Task: estimate the ML-r2SCAN result for MoIr12Ga3 (space group P4/mmm).
Answer: ħω_p 4.00 eV

Task: estimate the ML-r2SCAN result for intermetallic CaPd2Au5 (space group No. 55).
Answer: ħω_p 4.75 eV

Q: What does ML-r2SCAN give for CaPd6Ga2 (space group C2/m)?
A: The ħω_p is 4.71 eV.

Task: estimate the ML-r2SCAN result for intermetallic DySc2Co2Ir (space group No. 123).
Answer: ħω_p (r²SCAN) 3.48 eV

Task: estimate the ML-r2SCAN result for intermetallic Sr2Au2Ga (space group No. 15).
Answer: ħω_p 3.08 eV

Task: estimate the ML-r2SCAN result for SrScV2CoNi (space group Pmm2).
Answer: ħω_p 2.12 eV

Task: estimate the ML-r2SCAN result for intermetallic Ba2ScIn5 (space group No. 2).
Answer: ħω_p 2.25 eV

Task: estimate the ML-r2SCAN result for intermetallic Y2Rh3Ga9 (space group No. 63).
Answer: ħω_p 3.20 eV

Task: estimate the ML-r2SCAN result for Sr3Co6Ge4Sb2Pt3 (space group No. 65).
Answer: ħω_p 2.67 eV

Q: What does ML-r2SCAN give for Cd10Ge10O (space group No. 71)?
A: The ħω_p is 2.97 eV.

Task: estimate the ML-r2SCAN result for ZrNbAl2 (space group P4/mmm).
Answer: ħω_p 5.44 eV

Q: What does ML-r2SCAN give for Y2AuGe (yttrium gold germanide) (space group No. 38)?
A: The ħω_p is 2.85 eV.

Q: What does ML-r2SCAN give for O4AlC2Mo (space group No. 187)?
A: The ħω_p is 3.39 eV.

Task: estimate the ML-r2SCAN result for Ti2NbPt5 (space group I4/mmm).
Answer: ħω_p (r²SCAN) 3.70 eV

Q: What does ML-r2SCAN give for Ca2Al6Fe3Co4Ge4Rh3 (space group Amm2)?
A: The ħω_p is 2.19 eV.

Q: What does ML-r2SCAN give for intermetallic YScPt4Zn2 (space group No. 26)?
A: The ħω_p is 3.99 eV.

Q: What does ML-r2SCAN give for intermetallic YCo4In (space group No. 216)?
A: The ħω_p is 3.60 eV.

Q: What does ML-r2SCAN give for La2CrFeGe6 (lanthanum chromium iron germanide) (space group No. 11)?
A: The ħω_p is 1.81 eV.

Q: What does ML-r2SCAN give for intermetallic Ca5Au2Bi (space group No. 140)?
A: The ħω_p is 2.23 eV.

Q: What does ML-r2SCAN give for intermetallic PuMn2CoSn6 (space group No. 79)?
A: The ħω_p is 2.16 eV.

Task: estimate the ML-r2SCAN result for Ba2PdSnO6 (space group Fm-3m).
Answer: ħω_p 1.37 eV

Task: estimate the ML-r2SCAN result for Ir2Zn4Al14Ti2Ac (space group No. 164).
Answer: ħω_p 3.08 eV

Task: estimate the ML-r2SCAN result for IrFe3Zn3ScLi4 (space group No. 194).
Answer: ħω_p 2.73 eV

Q: What does ML-r²SCAN, from the Fermi surface give for ZrMn2NiTe3Pd3 (space group No. 166)?
A: The mean plasma energy ħω_p is 2.40 eV.